Machine-learning estimates, not calculations

We ran ML-predicted r²SCAN+rVV10 on hexagonal PdTe(0001)/cubic LuPd(110) and found that its work per unit area to separate the interface into two free surfaces is 2.7 J m-2.
When Cmcm TiSi2(010) on P42/n Nb3Si(100) is calculated with ML-predicted r²SCAN+rVV10, the work per unit area to separate the interface into two free surfaces is 4 J m-2.
We ran ML-predicted r²SCAN+rVV10 on tetragonal Mo5Si3(100)/cubic LaP(100) (remark: this method failed a lab check: work of separation) and found that its work per unit area to separate the interface into two free surfaces is 2.5 J m-2.
We ran ML-predicted r²SCAN+rVV10 on R-3m RbHoSe2(10-14) on P212121 ZnO2H2(010) and found that its work per unit area to separate the interface into two free surfaces is 0.9 J m-2.
We ran ML-predicted r²SCAN+rVV10 on orthorhombic VB(111)/tetragonal CoSn2(100) and found that its work per unit area to separate the interface into two free surfaces is 2 J m-2.
We ran ML-predicted r²SCAN+rVV10 on P63/mmc Pt2Si3(0001) on P63/mmc YSF(0001) (remark: this method failed a lab check: work of separation) and found that its work per unit area to separate the interface into two free surfaces is 0.9 J m-2.
We ran ML-predicted r²SCAN+rVV10 on P42/mnm CoGa3(001) on Fm-3m Ca(100) and found that its work per unit area to separate the interface into two free surfaces is 2.1 J m-2.
We ran ML-predicted r²SCAN+rVV10 on rock-salt HoAs(100)/cubic Si(100) (remark: this method failed a lab check: work of separation) and found that its work per unit area to separate the interface into two free surfaces is 1.4 J m-2.
When cubic Nb3Al2C(100)/hexagonal Cr2AlC(0001) is calculated with ML-predicted r²SCAN+rVV10, the work per unit area to separate the interface into two free surfaces is 4.4 J m-2.
We ran ML-predicted r²SCAN+rVV10 on Pbcn V2C(010) on Pm-3m YPd3(111) and found that its work per unit area to separate the interface into two free surfaces is 3.5 J m-2.
We ran ML-predicted r²SCAN+rVV10 on L12 CuAu3(110)/cubic Ba2MgWO6(100) (remark: this method failed a lab check: work of separation) and found that its work per unit area to separate the interface into two free surfaces is 1.2 J m-2.
We ran ML-predicted r²SCAN+rVV10 on CsCl-type NdHg(100)/tetragonal NbP(001) and found that its work per unit area to separate the interface into two free surfaces is 3.1 J m-2.
When tetragonal Ta2Ni(101)/hexagonal WC(10-11) is calculated with ML-predicted r²SCAN+rVV10, the work per unit area to separate the interface into two free surfaces is 5.3 J m-2.
We ran ML-predicted r²SCAN+rVV10 on orthorhombic K2Se3(010)/tetragonal Sr2TiO4(001) and found that its work per unit area to separate the interface into two free surfaces is 0.5 J m-2.
We ran ML-predicted r²SCAN+rVV10 on tetragonal WB(001)/hexagonal Ti2AlC(0001) and found that its work per unit area to separate the interface into two free surfaces is 5.4 J m-2.
When cubic TiRu(100)/trigonal IrGe4(10-11) is calculated with ML-predicted r²SCAN+rVV10, the work per unit area to separate the interface into two free surfaces is 4.1 J m-2.
We ran ML-predicted r²SCAN+rVV10 on the WO3(010)/Zr(0001) interface (remark: this method failed a lab check: a work of adhesion's change between two substrates) and found that its reversible work per unit area to separate the interface into two free surfaces is 3.5 J m-2.
We ran ML-predicted r²SCAN+rVV10 on P6/mmm BaAg5(0001) on Pm-3m YPt3(111) and found that its work per unit area to separate the interface into two free surfaces is 2.5 J m-2.
When orthorhombic Co2Si(101)/hexagonal MnAs(10-10) is calculated with ML-predicted r²SCAN+rVV10, the work per unit area to separate the interface into two free surfaces is 2.9 J m-2.
When Ta(110) on ZnO(10−10) (wurtzite structure) is calculated with ML-predicted r²SCAN+rVV10 (remark: this method failed a lab check: a work of adhesion's change between two substrates), the reversible work per unit area to separate the interface into two free surfaces is 2.8 J m-2.
We ran ML-predicted r²SCAN+rVV10 on C15 MgCu2(111)/A15 Nb3Te(111) and found that its work per unit area to separate the interface into two free surfaces is 3.2 J m-2.
We ran ML-predicted r²SCAN+rVV10 on Pnma NiGe(001) on Pnma Ca2Sn(100) (remark: this method failed a lab check: work of separation) and found that its work per unit area to separate the interface into two free surfaces is 1.5 J m-2.
We ran ML-predicted r²SCAN+rVV10 on tetragonal NbP(101)/NaTl-type LiGa(110) and found that its work per unit area to separate the interface into two free surfaces is 2.2 J m-2.
We ran ML-predicted r²SCAN+rVV10 on hexagonal MoC(10-10)/bcc Ta(100) and found that its work per unit area to separate the interface into two free surfaces is 5.5 J m-2.